These calculated values have been blurred a little, so none is exact

According to approximate HSE, the F_{i}-C_{O} complex in α-quartz SiO2 [P3_221, #154] (remark: C_O–F_i(-3) can rearrange into a lower defect; C_O–F_i(-3) may not be converged; C_O–F_i can rearrange into a lower defect; F_i can rearrange into a lower defect) has a pair binding energy (C_{O}^2- + F_{i}^1- ⇌ (C_{O}-F_{i})^3-, positive = bound) of -0.65 eV. According to approximate HSE, Al on Mg's site next to Na on Mg's site in MgO [Fm-3m] has a pair binding energy (neutral pair from neutral constituents, positive = bound) of 6.81 eV. At the approximate r²SCAN level, interstitial vanadium diffusion in ordered zincblende SiGe (q=0, unpaired electrons: 1) (remark: If the spin changes on the way, to 5 unpaired electrons, the barrier in r2SCAN could be as low as 0.89 eV; If the spin changes on the way, to 5 unpaired electrons, the barrier in HSE06 could be as low as 0.68 eV; If the spin changes on the way, to 3 unpaired electrons, the barrier in r2SCAN could be as low as 1.07 eV; If the spin changes on the way, to 3 unpaired electrons, the barrier in HSE06 could be as low as 0.86 eV) shows a three-dimensional migration energy of 1.37 eV. According to approximate HSE, the N_{O}-F_{O} complex in α-quartz GeO2 (remark: F_O–N_O(0) has rearranged away from the named sites) has a pair binding energy (neutral pair from neutral constituents, positive = bound) of 3.86 eV. At the approximate HSE level, the W_{Hf}-La_{Hf} complex in m-HfO2 shows a pair binding energy (La_{Hf}^1- + W_{Hf}^0 ⇌ (La_{Hf}-W_{Hf})^1-, positive = bound) of 0.07 eV. At the approximate HSE level, the W_{In}-Mg_{Zn} complex in Ga1 In1 O4 Zn1 [P2/m, #10] (alloy in an ordered configuration) (remark: Mg_Zn–W_In(+3) may not be converged; W_In(+3) may not be converged) shows a pair binding energy (Mg_{Zn}^0 + W_{In}^3+ ⇌ (Mg_{Zn}-W_{In})^3+, positive = bound) of 0.01 eV. According to approximate HSE, the V_{O}-N_{O} complex in sinoite (Si2N2O) has an ε(1-/2-) − E_v of 6.62 eV. At the approximate HSE level, C on N's site next to Ca on Ga's site in wurtzite GaN [P63mc] shows an E_c − ε(2+/1-) of 2.61 eV. According to approximate HSE, the Cu_{Zn}-Al_{Zn} complex in O1 Zn1 has an ε(1+/0) − E_v of 2.23 eV. At the approximate HSE level, the C_{As}-C_{As} complex in CuAu-type InGaAs2 (alloy in an ordered configuration) shows an ε(2+/2-) − E_v of 0.97 eV. At the approximate HSE level, Mn_{i} diffusion in zincblende BN (q=+2, unpaired electrons: 1) (remark: If the spin changes on the way, to 3 unpaired electrons, the barrier in r2SCAN could be as low as 2.72 eV; If the spin changes on the way, to 3 unpaired electrons, the barrier in HSE06 could be as low as 2.59 eV) shows a three-dimensional migration energy of 3.4 eV. At the approximate HSE level, interstitial H next to interstitial H in zinc-blende ZnSe [F-43m] shows a pair binding energy (E_F at the CBM, positive = bound) of 1.19 eV. According to approximate HSE, the Li_{i}-V_{Si} complex in Si (remark: the atom fills the vacancy; the host may rearrange around v_Si(-2)) has a pair binding energy (V_{Si}^2- + Li_{i}^1+ ⇌ (V_{Si}-Li_{i})^1-, positive = bound) of 1 eV. At the approximate HSE level, the Hf_{Si}-Hf_{Si} complex in beta-Si3N4 (remark: some electrons of Hf_Si–Hf_Si(-3) may be the host's own; some electrons of Hf_Si(-2) may be the host's own) shows a pair binding energy (Hf_{Si}^2- + Hf_{Si}^1- ⇌ (Hf_{Si}-Hf_{Si})^3-, positive = bound) of 0.05 eV. According to approximate HSE, a Sc_{Zr} center in monoclinic ZrO2 [P2_1/c, #14] has an ε(0/1-) − E_v of 0.63 eV. According to approximate HSE, the H_{i}-O_{C} complex in 4H-SiC has a pair binding energy (O_{C}^0 + H_{i}^1- ⇌ (O_{C}-H_{i})^1-, positive = bound) of 0.83 eV. According to approximate HSE, the N_{O}-La_{Hf} complex in hafnon (HfSiO4) has an E_c − ε(0/1-) of 4.41 eV. According to approximate HSE, the Zn_{Ga}-Li_{Ga} complex in monoclinic Ga2O3 (remark: the host may rearrange around Li_Ga–Zn_Ga(+1)) has an ε(1+/0) − E_v of 1.12 eV. At the approximate r²SCAN level, As_{i} diffusion in cuprite Cu2O (q=+1) (remark: The lowest form's or the saddle's largest moves, in the smaller cell and then in HSE06, add up to over 0.8 Å, so HSE06's value is less sure) shows a three-dimensional migration energy of 0.24 eV. According to approximate HSE, the H_{i}-Zn_{Al} complex in corundum (Al2O3) has an ε(2+/1+) − E_v of -0.28 eV. At the approximate HSE level, the V_{O}-Si_{Al} complex in rhombohedral perovskite LaAlO3 shows a pair binding energy (neutral pair from neutral constituents, positive = bound) of 0.37 eV. According to approximate HSE, the F_{S}-C_{S} complex in 2H-MoS2 [P6_3/mmc, #194] (remark: at or just beyond a band edge in HSE06) has an E_c − ε(2-/3-) of -0.49 eV. At the approximate HSE level, the Ge_{C}-As_{C} complex in C [Fd-3m, #227] (remark: As_C–Ge_C(-1) has rearranged away from the named sites; the host may rearrange around As_C–Ge_C(-1)) shows a pair binding energy (As_{C}^0 + Ge_{C}^0 + e⁻ ⇌ (As_{C}-Ge_{C})^1-, positive = bound) of -0.15 eV. According to approximate HSE, a Ca_{Sn} center in rutile SnO2 has an ε(0/1-) − E_v of 0.92 eV. According to approximate r²SCAN, Ru_{i} diffusion in Ge (q=0, unpaired electrons: 2) has a three-dimensional migration energy of 0.37 eV. According to approximate HSE, a Ca_{Y} center in C-type Y2O3 has an ε(0/1-) − E_v of 0.58 eV. At the approximate HSE level, the P_{In}-Be_{In} complex in In1 P1 shows a pair binding energy (Be_{In}^1- + P_{In}^1+ ⇌ (Be_{In}-P_{In})^0, positive = bound) of 0.68 eV. According to approximate HSE, Cu_{i} diffusion in tetragonal SrTiO3 (q=+2, unpaired electrons: 1) has a three-dimensional migration energy of 2.11 eV. At the approximate HSE level, the Zr_{Al}-Zr_{Al} complex in Al1 N1 shows a pair binding energy (Zr_{Al}^1- + Zr_{Al}^1- ⇌ (Zr_{Al}-Zr_{Al})^2-, positive = bound) of 1.56 eV. At the approximate r²SCAN level, Ta_{i} diffusion in ordered ferroelectric HfZrO4 (q=+2, unpaired electrons: 1) shows a migration energy barrier along the [0 0 1] direction of 2.79 eV. At the approximate HSE level, Co migration by the interstitial mechanism in BeO [P63mc] (wurtzite, charge +1, unpaired electrons: 2) shows a ΔE_m for migration in the (0 0 1) plane of 0.75 eV. According to approximate r²SCAN, Zn migration by the interstitial mechanism in La2O3 [P-3m1] (hexagonal, charge 0) has a ΔE_m for migration in the (0 0 1) plane of 0.57 eV.